Formula	Space group	Case	Method	Remark	Result
barium zinc selenide BaZnSe$_{2}$	I-42d	paired Ba-on-Zn and Zn-on-Ba antisites, charge: 0	ML-r2SCAN+rVV10	-	formation energy of a close antisite pair 3.16 eV
niobium nickel arsenide NbNi$_{7}$As$_{2}$	I4/mmm	(301) facet	ML-r2SCAN	-	surface energy σ 1.54 J/m2
scandium oxide Sc$_{3}$O$_{7}$	P4$_{2}$/mnm	(110) facet	ML-r2SCAN	-	r2SCAN E$_{ad}$(H$_{2}$O) -1.10 eV
crystalline RhTa on amorphous Al2O3 with 2 O/nm² between them	-	-	ML-r2SCAN	a learned potential made the glass	unrelaxed W$_{ad}$ 2.83 J/m2
platinum silicide Pt$_{5}$Si	C2/m	(20-1) facet	ML-RPBE	-	RPBE adsorption energy of O 0.92 eV
ordered AuZn$_{0.5}$Hg$_{0.5}$	Pmmn	-	ML-r2SCAN	-	Drude plasma energy ħΩ_p 7.67 eV
body-centered tetragonal In	-	dilute Nb dopant	ML-r2SCAN	-	enthalpy of solution from the pure element 1.20 eV
bilayer PSe2	-	-	ML-r2SCAN+rVV10	this method failed a lab check	interlayer separation energy 0.276 J/m2
holmium chromium oxide Ho$_{2}$CrO$_{5}$	Pnma	Br$_\text{O}$ center	ML-r2SCAN with HSE06 band edges	further charges may be stable; 4f levels left out	(+/0) thermodynamic transition level above the valence band edge 1.78 eV
Nb-Ir-Ga compound Nb$_{2}$IrGa	R32	-	ML-r2SCAN, from the Fermi surface	-	⟨ω$_{p}$⟩ 3.60 eV
Bi2ZnS4	C2/m	-	ML-r2SCAN+rVV10	-	effective hole mass 0.74 mₑ
Ba$_{0.5}$Ca$_{0.5}$SnO$_{3}$/LaAl$_{0.5}$Sc$_{0.5}$O$_{3}$ interface on KNb$_{0.25}$Sb$_{0.75}$O$_{3}$(001)	-	-	an ML model of a dielectric-dependent hybrid + spin-orbit coupling	this method failed a lab check	E$_{c}$(second layer) - E$_{c}$(first layer) 2.78 eV
AlIn$_{2}$PS$_{3}$	Cm	-	ML-r2SCAN+rVV10	-	direction-averaged phonon thermal conductivity of the isotopically pure crystal at room temperature from the Boltzmann transport equation with r2SCAN 7.2 W/m·K
Ti$_{7}$Re$_{2}$H$_{10}$C$_{7}$Cl$_{4}$O$_{4}$	Pca2$_{1}$	vacancy-mediated carbon self-diffusion, ion charge: 2, path: the easiest	ML-HSE06 on a learned potential's paths	-	migration barrier 1.50 eV
AgAu3Al2	C2/m	(100) surface	ML-r2SCAN	-	work function 4.55 eV
Ba-Mg-In-Ag compound Ba$_{2}$Mg$_{5}$In$_{5}$Ag	I-4m2	-	ML-r2SCAN	-	estimated band gap E$_{g}$ 0.00 eV
BeNi4F2	Pmmm	-	ML-r2SCAN	without LO-TO splitting	ω$_{max}$(Γ) 716 cm-1
palladium zinc silicide Pd$_{4}$ZnSi	Pnma	(120) facet	ML-RPBE	-	RPBE-calculated adsorption energy E$_{ads}$ for COOH -0.45 eV
Pt-Au-Zn compound PtAu$_{2}$Zn$_{3}$	C2/c	(001) facet	ML-r2SCAN	-	surface energy σ 1.03 J/m2
ordered Cd$_{0.15}$Mg$_{0.85}$Se	Pmm2	temperature: 300	ML-r2SCAN	-	direction-averaged phonon thermal conductivity of the isotopically pure crystal at room temperature from the Boltzmann transport equation with r2SCAN 7.3 W/m·K
Mo$_{3}$As$_{4}$W$_{6}$Se$_{18}$S$_{4}$	P-1	-	ML-HSE06+D3	-	estimated band gap E$_{g}$ 1.35 eV
ordered BaSe$_{0.5}$S$_{0.5}$	R-3m	H$_\text{i}$ center, defect formation energy minimized over growth conditions	ML-r2SCAN+rVV10 with HSE06 band edges	further charges may be stable	defect formation energy E^f for a mid-gap Fermi level 1.39 eV
LiUO$_{2}$(PO$_{4}$)·4H$_{2}$O	P4/n	-	ML-r2SCAN+rVV10	-	incompressibility 34.9 GPa
Ba-Bi-Al-Zn compound Ba$_{4}$Bi$_{2}$AlZn	P-6m2	-	ML-r2SCAN+rVV10	-	Drude plasma energy ħΩ_p 1.50 eV